Neural-network predictions for known or invented materials (not simulated directly).

Task: estimate the ML-r²SCAN+rVV10 with HSE06 band edges result for orthorhombic AlGaN2(100) [wurtzite (11-20)] on rhombohedral Sb2Te3(0001).
Answer: valence band offset ΔEv (positive if lower in Sb2Te3) -1.38 eV

Q: What does ML-r²SCAN with HSE06 band edges give for PdGa5 on GaN(10-10) (remark: this method failed a lab check)?
A: The Ec − EF at the interface is 1.08 eV.

Task: estimate the ML-r²SCAN+rVV10 result for NaBaInSe3 [#14] (remark: without LO-TO splitting).
Answer: highest phonon wavenumber at q = 0 (without LO–TO splitting) 243 cm⁻¹

Q: What does ML-r²SCAN+rVV10 give for silicon ditelluride (SiTe2) [#122] (remark: without LO-TO splitting)?
A: The highest phonon wavenumber at q = 0 (without LO–TO splitting) is 390 cm⁻¹.

Task: estimate the ML-r²SCAN+rVV10 result for Rb2Li2ThSe4 [#12].
Answer: bulk modulus K 29.9 GPa

Q: What does ML-r²SCAN+rVV10 give for Ga(010)/Mo2C(101) (remark: this method failed a lab check)?
A: The reversible work per unit area to separate the interface into two free surfaces is 2.98 J/m².

Task: estimate the ML-r2SCAN result for Ba3Hf2O7 [#36].
Answer: directionally averaged lattice thermal conductivity κl at 300 K for a monoisotopic composition (Peierls–Boltzmann equation, r2SCAN) 2.61 W/m·K

Q: What does an ML model of a dielectric-dependent hybrid+SOC give for the interface of β-Al0.5In0.5GaO3 with β-(Al0.375Ga0.625)2O3 on β-Al0.75Ga1.25O3(001) (remark: this method failed a lab check)?
A: The conduction band offset ΔEc (positive if lower in β-Al0.5In0.5GaO3) is 0.79 eV.